These calculated values have been blurred a little, so none is exact.

The table lists the approximate HSE06 interface segregation energy with respect to a bulk-like site in In0.25Ga0.75N for interstitial F at the In0.25Ga0.75N/GaN(0001) interface (2.85×10¹⁴ per cm²) as about 0.03 eV.
Applied to an interfacial Te_Ge or Te_Si defect in the Ge/Si(001) heterostructure (0.84×10¹⁴ per cm²), approximate r2SCAN gives the energy change on moving the impurity from bulk germanium to the interface as about -0.2 eV.
At the approximate r2SCAN level, the interface segregation energy with respect to a bulk-like site in Si0.75Ge0.25 for an interfacial Be_Ge or Be_Si defect in the Si0.75Ge0.25/Si(110) heterostructure (0.6×10¹⁴ per cm²) (remark: the alloy is an ordered stand-in) is about -0.04 eV.
What does approximate HSE06 give for the interface segregation energy with respect to a bulk-like site in GaAs of Sb in place of As at the interface of Al0.25Ga0.75As on GaAs(001) (1.56×10¹⁴ per cm²)? about 0.00 eV.
The energy change on moving the impurity from bulk silicon to the interface that approximate r2SCAN assigns to an interfacial Sn_Ge or Sn_Si defect in the Si0.5Ge0.5/Si(110) heterostructure (0.6×10¹⁴ per cm²) (remark: the alloy is an ordered stand-in) is about 0.03 eV.
At the approximate HSE06 level, the interface segregation energy with respect to a bulk-like site in Al0.5Ga0.5As for Sb in place of As at the interface of Al0.5Ga0.5As on GaAs(001) (1.56×10¹⁴ per cm²) is about -0.14 eV.
When Cd substituting for Al, Ga or In at the In0.5Al0.5P/In0.5Ga0.5P(001) interface (1.55×10¹⁴ per cm²) is treated with approximate HSE06, the interface segregation energy with respect to a bulk-like site in In0.5Al0.5P is about -0.04 eV.
The energy change on moving the impurity from bulk germanium to the interface obtained with approximate r2SCAN for F as an interstitial at the interface of Ge on Si(111) (1.95×10¹⁴ per cm²) (remark: another sort of site lies lower) is 0.01 eV.
Result for Cu_i at the Si/Si0.75Ge0.25(001) heterointerface (1.66×10¹⁴ per cm²) (remark: the alloy is an ordered stand-in), approximate r2SCAN level, energy change on moving the impurity from bulk silicon to the interface: about 0.0 eV.
Going by approximate HSE06, the interface segregation energy with respect to a bulk-like site in In0.5Ga0.5P for interstitial Cu at the In0.5Ga0.5P/GaAs(001) interface (1.56×10¹⁴ per cm²) should be 0.07 eV.
Modelling In0.5Al0.5As on (001) In0.5Ga0.5As with P substitution for As at the interface (0.72×10¹⁴ per cm²) with approximate r2SCAN, one finds that the interface segregation energy with respect to a bulk-like site in In0.5Ga0.5As is about 0.04 eV.
The approximate r2SCAN number for the interface segregation energy with respect to a bulk-like site in In0.25Ga0.75As of interstitial F at the In0.25Ga0.75As/GaAs(001) interface (0.78×10¹⁴ per cm²) is 0.05 eV.
What does approximate HSE06 give for the energy change on moving the impurity from bulk germanium to the interface of Na (interstitial) at the boundary between the GaAs layer and the underlying Ge(001) (1.55×10¹⁴ per cm²)? about 0.0 eV.
Q: What is the approximate r2SCAN interface segregation energy with respect to a bulk-like site in Si0.5Ge0.5 for the Si0.5Ge0.5/Ge(001) heterojunction with an interfacial Ge or Si atom replaced by Al (0.78×10¹⁴ per cm²) (remark: the alloy is an ordered stand-in)? A: about -0.2 eV.
Based on approximate r2SCAN, the energy change on moving the impurity from bulk silicon to the interface for an interfacial P_Ge or P_Si defect in the Ge/Si(111) heterostructure (1.95×10¹⁴ per cm²) is estimated at 0.05 eV.
Approximate HSE06 puts the interface segregation energy with respect to a bulk-like site in Si0.5Ge0.5 for an interfacial Al_Ge or Al_Si defect in the Si0.5Ge0.5/Si(001) heterostructure (1.69×10¹⁴ per cm²) (remark: the alloy is an ordered stand-in) at about 0.0 eV.
[approximate r2SCAN] The interface segregation energy with respect to a bulk-like site in GaN for AlN on (0001) GaN with Bi substitution for N at the interface (0.71×10¹⁴ per cm²) is about 0.03 eV.
